At the ML-r2SCAN+rVV10 level, AgIn$_2$AsTe$_2$ (#119) (at 300 K) shows a C$_V$/V of 1.26 MJ/(m³ K).

According to ML-r²SCAN, ScPd$_7$As$_2$ (#139) has an ε$_2$ at 2 eV excluding the intraband (Drude) term of 26.4.